Surrogate-model predictions

Calculations on Tb2O2Te(103) [I4/mmm] grown on BaZnF4(010) [Cmc21] with ML-predicted r²SCAN+rVV10 yield a separation work of 0.9 J/m^2.
With ML-predicted r²SCAN+rVV10, we obtain for P21/c Ca3WO6(010) on Pm-3m SrTiO3(110) a separation work of 2.61 J/m^2.
Calculations on Ag(001) bonded to ZnF2(100) with ML-predicted r²SCAN+rVV10 (remark: this method has passed no lab check, and failed one on pairs that react) yield an ideal work of separation (W_sep) of 0.48 J/m^2.
Calculations on NdGaO3(001) [Pnma] grown on TlBr(110) [Pm-3m] with ML-predicted r²SCAN+rVV10 yield a separation work of 0.95 J/m^2.